MgTi2O5 (Pbcn) | ML-PBE0 | low-frequency dielectric constant 20.6
GeGa2 on Ga2AsSb(001) | ML-DFT (r2SCAN) | interfacial energy γ 0.56 J m-2
cubic YPt3(111)/cubic PdCu3(110) | ML-r2SCAN+rVV10 (remark: this method failed a lab check) | ideal work of separation 3.49 J m-2
Cr3Si on a CdS(0001) substrate | ML-DFT (r2SCAN) | interfacial energy γ 1.47 J m-2
BaPt2S3 (P41212), yttrium at the barium position, in the growth that favours it most | ML-r2SCAN with HSE06 band edges (remark: further charges may be stable) | midgap formation energy 1.93 eV
amorphous La0.8Y0.2O1.29N0.14 on monolayer MoS2 | ML-r2SCAN with hybrid band edges (remark: a learned potential made the glass; this method failed a lab check) | conduction-edge offset (barrier for electrons) 3.01 eV
amorphous La68Cu32 oxide | ML-r2SCAN+rVV10 (remark: a learned potential made the glass) | energy of formation from the elements -3.06 eV per atom
TiNb2Pd (Cmmm) | ML-DFT (r2SCAN) | predicted Eg 0.00 eV
CdIn2As2Br2 (Pmn21), (011) surface | ML-DFT (r2SCAN) | surface energy 0.30 J m-2
In24RuTa23O72 (C2) | ML-hybrid DFT (HSE06) | predicted Eg 1.55 eV
Nb(110)/ε-TaN-structured TaN(10−11) stack | ML-r2SCAN+rVV10 (remark: this method failed a lab check) | ideal work of separation 4.03 J m-2
film of monoclinic La2Si2O7(011) on cubic ZrO2(111) | ML-r2SCAN+rVV10 with HSE06 band edges | VBO (La2Si2O7 − ZrO2) 0.86 eV
Ca2V2O7 (C2/m), silicon at the vanadium position | ML-r2SCAN with HSE06 band edges (remark: further charges may be stable) | E(0/−) - E_VBM 1.59 eV
CaSr3ZrSnO7S (C2/m) | ML-DFT (r2SCAN) | elastic shear modulus 64 GPa
InWOs (Imma), (011) surface | ML-DFT (r2SCAN) | work function φ 4.27 eV
BaCaO2 (Pnma), nitrogen at the oxygen position, in the growth that favours it most | ML-r2SCAN with HSE06 band edges (remark: further charges may be stable) | midgap formation energy 1.26 eV
RbNaTe (P4/nmm), interstitial rubidium, in the growth that favours it most | ML-r2SCAN+rVV10 with HSE06 band edges (remark: further charges may be stable) | midgap formation energy 0.25 eV
Mn4GeS5 (Imm2), sulfur vacancy hopping, ion charge: -2, path: the easiest | ML-r2SCAN+rVV10 on a learned potential's paths | migration energy barrier 0.86 eV
Zr0.37Al0.31Si0.2Hf0.12O1.845 glass | ML-r2SCAN with HSE06's shift (remark: a learned potential made the glass; this method failed a lab check) | predicted optical gap E_opt from Tauc extrapolation 5.47 eV
Al0.41Hf0.41Ta0.18O1.885 glass | ML-DFT (r2SCAN) (remark: a learned potential made the glass) | static dielectric constant ε0 14.8
HfAlOxNy glass (Hf:Al = 92:8, O:N = 79:21) | ML-r2SCAN+rVV10 (remark: a learned potential made the glass) | energy of formation from the elements -3.24 eV per atom
Na8Sr2ZnAgRh6 (P3m1) | ML-r2SCAN+rVV10 | predicted Eg 0.00 eV
CaCoC2 (Amm2) | ML-DFT (r2SCAN) | heat of formation -0.10 eV per atom
In0.07Sn0.06Ge0.3Te0.57 glass | ML-r2SCAN with HSE06's shift (remark: a learned potential made the glass; this method failed a lab check) | predicted optical gap E_opt from Tauc extrapolation 0.38 eV
Ge0.27As0.32Se0.41 glass | ML-r2SCAN with HSE06's shift (remark: a learned potential made the glass; this method failed a lab check) | predicted optical gap E_opt from Tauc extrapolation 1.13 eV
SrCaSn2O6 (R-3) | ML-DFT (r2SCAN) | low-frequency dielectric constant 10.3
TaNbC2(11-20) surface (R3m) | ML-DFT (r2SCAN) | work function φ 4.00 eV
WO2(TeO4) (P21/c) | ML-HSE06+D3 | predicted Eg 3.30 eV
In0.1875Ga0.8125As0.25Sb0.75/In0.25Al0.625Ga0.125Sb heterojunction (substrate: GaSb(001)) | ML-HSE06 with spin–orbit coupling (remark: this method failed a lab check) | VBO (In0.1875Ga0.8125As0.25Sb0.75 − In0.25Al0.625Ga0.125Sb) 0.10 eV
GeSrOxNy glass (Ge:Sr = 62:38, O:N = 90:10) | ML-DFT (r2SCAN) (remark: a learned potential made the glass) | form. energy -2.33 eV per atom
rhombohedral TlBiS2(10-14)/cubic CaS(100) | ML-r2SCAN+rVV10 (remark: this method failed a lab check) | ideal work of separation 0.76 J m-2
LaPdAuGa2(103) surface (P4/nmm) | ML-DFT (r2SCAN) | surface energy 1.11 J m-2